Machine-learning estimates, not calculations

crystal; theory; remark; work of separation [J/m²]
cesium (100) [Im-3m] on a PmPo (100) [Fm-3m] substrate; ML-r2SCAN+rVV10; -; 0.46
magnesium (0001)/rutile-type titanium dioxide (110); ML-r2SCAN+rVV10; this method failed a lab check: a work of adhesion's change between two substrates; 1.83
Pa-3 SrN2O6(110) on Cmce BaB2Se6(001); ML-r2SCAN+rVV10; -; 0.3
platinum (111)/calcium tungstate (001); ML-r2SCAN+rVV10; this method failed a lab check: a work of adhesion's change between two substrates; 0.59
Pm-3m VIr3(110) on I41/amd TiO2(101); ML-r2SCAN+rVV10; this method failed a lab check: work of separation; 2.15
Pt₃Sn (111)/barium fluoride (111); ML-r2SCAN+rVV10; this method failed a lab check: a work of adhesion's change between two substrates; 0.51
R-3m TlSbTe2(0001) on F-43m CuI(111)A; ML-r2SCAN+rVV10; -; 0.26
P-3m1 Sc2C(01-11) on Cmcm FeAl6(001); ML-r2SCAN+rVV10; -; 2.48
tungsten (110)/Ta-ended ditantalum boride (001); ML-r2SCAN+rVV10; this method has passed no lab check, and failed one on pairs that react; 5.88
Fm-3m NbN(100) on P6/mmm LaCu2(10-10); ML-r2SCAN+rVV10; -; 1.92
actinium dihydride (111) [Fm-3m] on a dititanium nitride (210) [P4₂/mnm] substrate; ML-r2SCAN+rVV10; -; 1.78
lithium (110)/calcium molybdate (001); ML-r2SCAN+rVV10; this method failed a lab check: a work of adhesion's change between two substrates; 1.21